crystal  space group  case  functional  remark  result
InxAl1−xAs (x = 0.8125)/MgS1−xSex (x = 0.625) interface (substrate: Al0.8125Ga0.1875Sb(001))  -  -  ML-HSE06 with spin–orbit coupling  this method failed a lab check  conduction band discontinuity ΔEc (positive if higher in MgS0.375Se0.625) 1.10 eV
Rh(111) on B-ended MgB2(0001) (aluminium diboride structure)  -  -  ML-r²SCAN+rVV10  this method failed a lab check  ideal work of separation 5.37 J/m²
In2GaFe18Ge3  P-1  -  ML-r²SCAN  without LO-TO splitting  highest-frequency Γ mode without LO–TO splitting 308 cm⁻¹
Ce2Tb3La3S12  No. 88  -  ML-r²SCAN  -  effective mass of electrons 1.95 m0
IrNiNa4O6  No. 5  -  ML-r²SCAN+U  -  ΔEf -1.48 eV/atom
cubic Nb3Sn(110)/pyrite-type RuSe2(100) stack  -  -  ML-r²SCAN+rVV10  this method failed a lab check  ideal work of separation 3.62 J/m²
amorphous Ag52In48 oxide  -  -  ML-r²SCAN+rVV10  a learned potential made the glass  mass density ρm 7.14 g/cm3
Y2Cu2O5  No. 33  Cu and Y on each other's sites, charge: 0  ML-r²SCAN  -  E_f (close antisite pair) 2.11 eV